Approximate values from a learned model for materials that may not exist (not simulated directly):

rhombohedral CoHfF6 (space group R-3, #148); ML-r²SCAN; formation energy -3.4 eV/atom
BaTeSe3 (space group Pnma), interstitial Se; ML-r2SCAN+rVV10 with HSE06 band edges (remark: further charges may be stable); transition level above valence band (0/-1) 1.4 eV
monoclinic ZrTiS6 (space group Pm, #6); ML-r²SCAN; hole mass 0.9 m_e
BaSi(PO4)2 (space group C2/m), (11-2) surface, from the bulk band edges; ML-r²SCAN; ionization potential 8.0 eV
orthorhombic YF3(111) with a MAX-phase V2GaC(0001) overlayer; ML-r2SCAN+rVV10 with HSE06 band edges (remark: this method failed a lab check); electron barrier 3.2 eV
NiAl(110)–ScN(001) interface; ML-r2SCAN+rVV10 with HSE06 band edges; electron barrier -0.2 eV
Ir(001)–LaInO3(010) interface; ML-r2SCAN+rVV10 with HSE06 band edges; electron barrier 2.0 eV
rhombohedral SrCa2Ag2Ge2 (space group R-3m, #166); ML-r²SCAN; predicted band gap 0.0 eV
monoclinic ZnCdTe2 (space group Cm, #8), H(i) center, optimal growth conditions for forming the defect; ML-r2SCAN+rVV10 with HSE06 band edges (remark: further charges may be stable); formation energy with Fermi level in mid gap 2.0 eV
monoclinic As2S3 (space group P21/c, #14), Se(As) center; ML-HSE (remark: further charges may be stable); transition level above valence band (+1/0) 1.4 eV
FeScO3 (space group P31c); ML-HSE; electronic permittivity 4.8
orthorhombic NaLaAg2Sb2S6 (space group Pmn21, #31), (010) facet; an ML model of the study of adsorption in HSE06+D4 (starting from r2SCAN's structures); adsorption energy of OH by HSE06+D4 0.8 eV
hexagonal TiTaN (space group P-6m2, #187); ML-r²SCAN; shear modulus 137 GPa
1L WS2 in contact with RhTe2; ML-r2SCAN+rVV10; unrelaxed work of separation 0.3 J/m²
monoclinic Ni2Ir2Cu (space group C2/m, #12), interchange of one Ni atom and one Ir atom, charge: 0; ML-r²SCAN; energy to exchange two nearby atoms -0.2 eV
orthorhombic Mg3Ni9B8O24 (space group Pna21, #33); ML-r²SCAN; electronic permittivity 3.7